These calculated values have been blurred a little, so none is exact

When the (Al_B + V_B) complex in h-boron nitride (P6_3/mmc, hexagonal) is calculated with approximate DFT-HSE06 (remark: Al_B–v_B(0) has rearranged away from the named sites; v_B can rearrange into a lower defect), the pair binding energy (E_F = E_v + E_g/2, isolated defects minus complex) is 1.38 eV.
We ran approximate DFT-HSE06 on the (C_Al + Zn_Al) complex in alpha-aluminum oxide (R-3c, rhombohedral) (remark: C_Al–Zn_Al(-3) has rearranged away from the named sites; the host may rearrange around C_Al–Zn_Al(-3); C_Al–Zn_Al(-6) has rearranged away from the named sites; the host may rearrange around C_Al–Zn_Al(-6); C_Al–Zn_Al(-6) may not be converged) and found that its transition level (3-/6-) above E_v is 6.75 eV.